These notes report only estimates from a machine-learned model of what the named methods would give, not calculations or measurements. Some random noise has been added.

Here the segregation energy (final minus initial energy as the dopant leaves the semiconductor interior for the best interface site) for C at a site normally held by Si at the interface between FeB4 and Si (110) (remark: an idealized interface) is given by estimated DFT (r2SCAN) as -1.0 eV.
The estimated hybrid DFT (HSE06) overall cluster binding energy (all species neutral, positive when more stable than the fully separated parts) for the PAl2V cluster in diamond cubic Si (Fd-3m) is 4.2 eV.
For reference, the estimated hybrid DFT (HSE06) Eb (neutral defects, > 0 is attractive) for a substitutional Ni impurity adjacent to a substitutional O impurity in α-Ge is 1.5 eV.
Property: relaxed adhesion energy (work per area to split the interface, minimized over which surface keeps the impurity); system: the Cu (111)/Ti-ended 211 MAX-type Ti2SC (0001) junction incorporating an amount of H equivalent to 0.58 ML (remark: not checked against measurements); estimated DFT (r2SCAN) value: about 1.71 J/m^2.
For the bromine-indium pair (Br_Si–In_Si) in zincblende Si0.5Ge0.5 (an ordered alloy), the pairing energy (neutral pair from neutral constituents, positive means attraction) expected from estimated hybrid DFT (HSE06) is 1.5 eV.
Next is interstitial O at the interface between amorphous Zr0.7La0.3O1.85 and Si (001) (remark: an idealized interface; a learned potential made the glass), where estimated DFT (r2SCAN) puts the minimum segregation energy (interface minus semiconductor interior, at the most favourable site) at -1.5 eV.
Property: interface segregation energy; system: the Pt interstitial at the buried interface of NiSb (NiAs type)-covered Si (001) (remark: an idealized interface); estimated DFT (r2SCAN) value: about -2.2 eV.
If estimated DFT (r2SCAN) is used for the Sn (100)/rock salt-type SrO (110) interface after the addition of 1.17 ML of H (remark: not checked against measurements), the resulting relaxed work of separation (impurity left on the energetically preferred surface) is 0.0 J/m^2.
Estimated hybrid DFT (HSE06) predicts the association energy (neutral defects, energy cost of separating the pair) for Ca on Si's site next to interstitial N in diamond cubic Si (Fd-3m) to be about 2.0 eV.
The estimated r2SCAN+rVV10 number for the relaxed separation work of Au (001) on α-MoB-type WB (112) with 9.1 atoms/nm² of F where the two meet (remark: this method has passed no lab check, and failed one on pairs that react) is 0.6 J/m^2.
Applied to F on O's site next to Si on O's site in monoclinic ZrO2 (P21/c), estimated hybrid DFT (HSE06) gives the binding energy Eb (neutral pair from neutral constituents, > 0 is attractive) as 2.20 eV.
For Au (111) in contact with C40-type TaSi2 (10-11) across an interface containing N at 8.1 atoms per nm² (remark: this method has passed no lab check, and failed one on pairs that react), estimated r2SCAN+rVV10 gives the work of separation (relaxed separated slabs minus the joined interface, per unit area, with the impurity on its preferred side) as 1.6 J/m^2.
Turning to an adsorbed Cr atom immediately neighbouring Sb substituting for Mo in single-layer MoS2, the estimated hybrid DFT (HSE06) binding energy (neutral pair relative to its separate neutral parts, positive if bound) amounts to 3.3 eV.
With the estimated hybrid DFT (HSE06) functional, the interstitial binding energy (relative to the existing neutral cluster and a distant neutral interstitial, positive if bound) for the PV cluster in Si-I with the Ag_i defect attached works out to 4.7 eV.
Question: For the interface between Al (111) and MgB-ended aluminium diboride-type MgB2 (10-14) containing P at 8.7 atoms per nm² (remark: this method has passed no lab check, and failed one on pairs that react), what is the film-substrate work of separation (including relaxation, with the impurity remaining on the surface where it is more stable) in estimated r2SCAN+rVV10? Answer: 1.6 J/m^2.
